Approximate values from a learned model for possibly hypothetical materials.

| crystal | space group | system | functional | remark | predicted band gap at the surface [eV] |
|---|---|---|---|---|---|
| BaC2 | C2/c | (111) surface | ML-r2SCAN | - | 2.09 |
| Sr2Sc2O5 | Pbam | (110) surface | ML-r2SCAN | - | 3.00 |
| VAcO4 | Pbcn | (101) surface | ML-r2SCAN | - | 3.45 |
| Y3Si2N8I | C2/c | (001) surface | ML-r2SCAN | - | 2.23 |
| TaMnF6 | Fm-3m | (100) surface | ML-r2SCAN+U | - | 1.11 |
| Be2Pt2S6 | C2/m | (001) surface | ML-r2SCAN+rVV10 | - | 1.13 |
| MgTe | F-43m | (210) surface | ML-r2SCAN+rVV10 | - | 2.05 |
| Li2SrSnO4 | I-42m | (101) surface | ML-r2SCAN | - | 3.40 |
| IrZnAgF6 | P-31c | (10-12) surface | ML-r2SCAN | - | 1.15 |
| Y2GeO5 | P21/c | (001) surface | ML-r2SCAN | - | 4.44 |
| thortveitite-type Tm2Si2O7 | - | (111) surface | ML-r2SCAN | 4f levels left out | 4.75 |
| SiO2 | I4/m | (123) surface | ML-r2SCAN+U | - | 3.53 |
| MgCa2As2 | C2221 | (110) surface | ML-r2SCAN+rVV10 | - | 1.54 |
| ZnSr2TeO6 | P21/c | (010) surface | ML-r2SCAN | - | 1.87 |
| Ge5Si11 | Cm | (100) surface | ML-r2SCAN | - | 0.03 |
| Gd7Li21H4N18 | C2/m | (11-8) surface | ML-r2SCAN | - | 0.92 |